Surrogate-model predictions

Scandium at a carbon site next to a Cu_i interstitial in 4H-SiC was studied in ML-estimated HSE06, where its energy gain upon Sc_C(-1) + Cu_i(+1) → Sc_C–Cu_i(0) equals 1.24 eV.